# Surrogate-model predictions for materials that may not exist (not calculations)

YMn4Ge2C2Cl(001) surface [P4/mmm, tetragonal] by ML-RPBE -> adsorption energy of O by RPBE 0.3 eV